Estimates, from a fitted model

Each compound, then its ML-estimated formation enthalpy [eV/atom]
Mn₃S₉Sc₄ -1.74
LaAl0.1Ni4.9 -0.27
ScO2 -3.31
Ga₂Ni (space group Fddd, orthorhombic) -0.34
Fe₃Ho₂Ni₉ -0.28
AsMg -0.59
Nb₀.₀₉Ti₀.₈₁Mn₁.₉₈Ta₀.₁₂ -0.27
Ag₃Si 0.04
Cs2Ti0.29Sn0.71I6 -1.11
Pb₀.₅Sr₀.₅O -2.08
Gd₃Tm -0.09
Co₂.₂Au₅.₈ 0.10
Cr₄Mg₅S₁₀Se -1.25
In₂₄Lu₅ -0.29
Cl₆PdS₂ -0.43
IrO₃Pr -2.31
Cd₂Sn -0.01
As₂Co₄Cu₄O₁₅ -1.20
NbPt -0.62
Y5C2F7 -3.29
RbFe2Sn2Cl11 -1.28
Si₅Ta₆ -0.58
K₂O₂Zn -1.60
Cd₂F -1.06
CuH2N2O7 -0.52
Mo₇Sc₃ -0.06
CO₅Pd₂ -0.87
NOY (space group P4/nmm, tetragonal) -2.48
Mn₂N₆Ti -0.39
Ag₁₅Ir 0.07
AlMg -0.03
BrPZn₂ -0.70